Surrogate-model predictions for possibly hypothetical materials (not first-principles results):

ML-r2SCAN predicts that amorphous Si45La39Zr8B8 oxynitride with 16% N (remark: a learned potential made the glass) has a low-frequency dielectric constant of 15.

ML-r2SCAN predicts that Al3La on top of a-ZrO2 (remark: a learned potential made the glass) has an unrelaxed interfacial separation energy per unit area of 2.3 J/m^2.

ML-r2SCAN gives hexagonal Ti3RhGe3 in P6_3/mmc a Drude plasma frequency of 2.1 eV.

ML-r2SCAN predicts that an amorphous SiO2–HfO2 dielectric stack incorporating a layer of Pa–Zr–O with cation fractions of 75% Pa and 25% Zr (remark: a learned potential made the glass; this method failed a lab check; the HfO2 is largely crystalline) has a change in threshold voltage of -0.16 V.

ML-r2SCAN+D3 gives amorphous Se0.61S0.39 (remark: a learned potential made the glass) an energy of formation per atom of 0.1 eV/atom.

ML-r2SCAN predicts that Mn2CoSc in Imm2 has a predicted energy band gap of 0.0 eV.

ML-HSE06 gives I on O's site in LaBO3 in P21/m (remark: further charges may be stable) a (0/1+) CTL above the VBM of 4.4 eV.

ML-r2SCAN+rVV10 gives monoclinic AgSeBr4 in C2/c a formation energy of -0.2 eV/atom.

ML-r2SCAN with hybrid band edges predicts that a monolayer WSe2 channel with an a-Lu0.8Hf0.2O1.6 dielectric (remark: a learned potential made the glass; this method failed a lab check) has a conduction band offset (Lu0.8Hf0.2O1.6 relative to WSe2) of 2.3 eV.

ML-r2SCAN+rVV10 gives Ge3PbC3Se7 in P-1 (at 300 K) a lattice thermal conductivity κl in the absence of isotopic disorder of 1.0 W/(m K).

ML-r2SCAN+U predicts that trigonal FeSb2O6 in P-31m (for T = 300 K) has a lattice thermal conductivity κl in the absence of isotopic disorder of 11 W/(m K).

ML-RPBE gives the (0001) surface of La12Cr5C15 in P-62m a ΔE_C (RPBE) of 2.4 eV.

ML-r2SCAN gives hexagonal ZnMn3O7 in P6_3 (for T = 300 K) a lattice thermal conductivity κl in the absence of isotopic disorder of 19 W/(m K).

ML-r2SCAN+rVV10 gives amorphous In50W20S18Zn12 oxide (remark: a learned potential made the glass) a ΔE_form of -2.0 eV/atom.

ML-r2SCAN+rVV10 gives amorphous silicon barium zirconium oxynitride (Ba/(Si+Ba+Zr) = 0.26, Zr/(Si+Ba+Zr) = 0.11, N/(N+O) = 0.14) (remark: a learned potential made the glass) a modulus of elasticity in tension of 70 GPa.

ML-r2SCAN+rVV10 gives the (0001) trigonal BSeF surface in P3c1 a surface energy per unit area of 0.1 J/m^2.

ML-r2SCAN gives orthorhombic Gd2SnO5 in Pnma a shear elastic modulus of 68 GPa.

ML-r2SCAN predicts that tetragonal Ti3Co6Ge2B2 in P4/mbm has a predicted energy band gap of 0.0 eV.

ML-r2SCAN gives orthorhombic RaNb2O6 in Pbam a predicted energy band gap of 3.0 eV.

ML-r2SCAN+rVV10 predicts that double-layer VCl2 (remark: this method failed a lab check) has a separation work of 0.20 J/m^2.

ML-r2SCAN+rVV10 predicts that the interface between Ir (001) and rutile-structured IrO2 (110) (remark: this method failed a lab check) has a work of interfacial separation per unit area of 2.9 J/m^2.

ML-r2SCAN gives orthorhombic V3Si2Bi16O7F13 in Pnma an effective hole mass of 4 m_e.

ML-r2SCAN predicts that tetragonal Ba2FrTcO4 in I-4 has a formation energy of -2.1 eV/atom.

ML-r2SCAN predicts that the (10-10) hexagonal Cr3Ti2Si3 surface in P6_3/mcm has a meta-GGA (r2SCAN) adsorption energy for *F of -2.0 eV.

ML-r2SCAN predicts that monoclinic Ba3La2Sb4 in C2/c has a bulk elastic modulus of 34 GPa.

ML-HSE06 predicts that Fe3(P2O7)2 in P21/c has a high-frequency relative permittivity of 3.3.

ML-r2SCAN, quasi-harmonic to first order gives orthorhombic Ca3ZnAl4O10 in Pca2_1 a direction-averaged linear expansion coefficient αL(300 K) computed with the r2SCAN functional of 8 10⁻⁶/K.

ML-r2SCAN predicts that tetragonal RbScF4 in I4/mcm has an electron effective mass m* of 5 m_e.

ML-r2SCAN gives an amorphous SiO2–HfO2 dielectric stack incorporating a layer of Sc–Yb–O with cation fractions of 50% Sc and 50% Yb (remark: a learned potential made the glass; this method failed a lab check; the HfO2 is largely crystalline) a change in threshold voltage of -0.18 V.

ML-r2SCAN+rVV10 with HSE06 band edges predicts that the interface between Ag (111) and Mg-terminated cubic perovskite-structured KMgF3 (001) has a ΦBn of 4.7 eV.

ML-r2SCAN predicts that tetragonal Ti3Ni4Bi2Sb2 in I-42m (remark: without LO-TO splitting) has a highest optical phonon frequency at Γ of 267 1/cm.

ML-r2SCAN with HSE06 band edges predicts that Mo on V's site in YVO4 in Cmcm (in the growth that favours it most) (remark: further charges may be stable) has a defect formation energy at mid-gap of -0.7 eV.